Values estimated by a neural network for materials that may not exist.

Q: What does ML-DFT (r2SCAN) give for O and Ir on each other's sites in GeIrO4 in Cmmm (charge: 0)?
A: The antisite pair formation energy (nearby sites) is 8.1 eV.

Task: estimate the ML-r²SCAN+U result for a single Ti ↔ Sr site swap in strontium titanium fluoride (SrTiF₅) in #14 (charge: 0).
Answer: antisite pair formation energy (nearby sites) 2.3 eV

Q: What does ML-DFT (r2SCAN) give for a single Au ↔ Cu site swap in Cu-Au compound Cu₃Au in #223 (charge: 0)?
A: The antisite pair formation energy (nearby sites) is 0.3 eV.

Task: estimate the ML-DFT (r2SCAN) result for Ti and Ca on each other's sites in Ca2TiO(PO4)2 in P-1 (charge: 0).
Answer: antisite pair formation energy (nearby sites) 2.9 eV

Task: estimate the ML-DFT (r2SCAN) result for Na and Re on each other's sites in CsNaCa2Re2O10 in P4/nmm (charge: 0).
Answer: antisite pair formation energy (nearby sites) 5.2 eV

Q: What does ML-r²SCAN+rVV10 give for a single Cd ↔ Zn site swap in cadmium zinc telluride (CdZnTe₂) in #115 (charge: 0)?
A: The antisite pair formation energy (nearby sites) is -0.1 eV.

Q: What does ML-DFT (r2SCAN) give for a single Ni ↔ Pt site swap in Ni-Pt compound Ni₆Pt₅ in #1 (charge: 0)?
A: The antisite pair formation energy (nearby sites) is 0.0 eV.

Task: estimate the ML-r²SCAN+rVV10 result for P and Bi on each other's sites in Al5BiP4 in Pca21 (charge: 0).
Answer: antisite pair formation energy (nearby sites) -0.3 eV

Task: estimate the ML-DFT (r2SCAN) result for a single Cd ↔ In site swap in Cd3 In2 O12 Si3 in #230 (charge: 0).
Answer: antisite pair formation energy (nearby sites) 1.1 eV

Q: What does ML-DFT (r2SCAN) give for a single B ↔ Pt site swap in B2 La1 Pt2 Tc1 in #139 (charge: 0)?
A: The antisite pair formation energy (nearby sites) is 2.4 eV.

Q: What does ML-DFT (r2SCAN) give for a single Zn ↔ Mo site swap in wurtzite-derived Zn₃MoN₄ (charge: 0)?
A: The antisite pair formation energy (nearby sites) is 4.2 eV.

Task: estimate the ML-DFT (r2SCAN) result for a single Ga ↔ Fe site swap in Fe-Ga compound Fe₅Ga₈ in #217 (charge: 0).
Answer: antisite pair formation energy (nearby sites) 0.8 eV

Task: estimate the ML-r²SCAN+U result for a single Hf ↔ Zn site swap in zinc hafnium oxide (ZnHfO₃) in #74 (charge: 0).
Answer: antisite pair formation energy (nearby sites) 0.7 eV

Task: estimate the ML-DFT (r2SCAN) result for a single Bi ↔ Ga site swap in pyroxene-type BiGaO₃ (charge: 0).
Answer: antisite pair formation energy (nearby sites) 1.8 eV

Q: What does ML-r²SCAN+U give for a single Ni ↔ Mn site swap in manganese zinc nickel oxide (Mn₃Zn₃Ni₄O₁₂) in #167 (charge: 0)?
A: The antisite pair formation energy (nearby sites) is 0.4 eV.

Task: estimate the ML-DFT (r2SCAN) result for a single Y ↔ Mg site swap in yttrium magnesium sulfide (YMg₂S₃) in #164 (charge: 0).
Answer: antisite pair formation energy (nearby sites) -0.2 eV

Task: estimate the ML-r²SCAN+rVV10 result for As and Sr on each other's sites in Ba3Sr2As3 in P63/mcm (charge: 0).
Answer: antisite pair formation energy (nearby sites) 4.4 eV

Q: What does ML-DFT (r2SCAN) give for a single Al ↔ Pt site swap in aluminum platinum carbide (Al₄PtC₄) in #186 (charge: 0)?
A: The antisite pair formation energy (nearby sites) is 1.6 eV.

Q: What does ML-DFT (r2SCAN) give for Nb and Ir on each other's sites in NbIr3Zn2 in P-3m1 (charge: 0)?
A: The antisite pair formation energy (nearby sites) is 1.8 eV.

Task: estimate the ML-r²SCAN+U result for a single Sb ↔ Fe site swap in Fe1 O4 Sb1 in #2 (charge: 0).
Answer: antisite pair formation energy (nearby sites) 0.9 eV

Q: What does ML-r²SCAN+rVV10 give for a single Ge ↔ Se site swap in Bi1 Ge7 Sc7 Se8 Y1 in #155 (charge: 0)?
A: The antisite pair formation energy (nearby sites) is 1.3 eV.

Task: estimate the ML-DFT (r2SCAN) result for a single Dy ↔ Te site swap in Dy6 O12 Te1 in #148 (charge: 0).
Answer: antisite pair formation energy (nearby sites) 3.0 eV

Task: estimate the ML-r²SCAN+rVV10 result for a single Sc ↔ Ca site swap in calcium scandium antimonide (Ca₃ScSb₂) in #72 (charge: 0).
Answer: antisite pair formation energy (nearby sites) 0.4 eV

Q: What does ML-DFT (r2SCAN) give for a single Al ↔ Rh site swap in aluminum rhodium hydride (Al₃RhH) in #221 (charge: 0)?
A: The antisite pair formation energy (nearby sites) is 2.0 eV.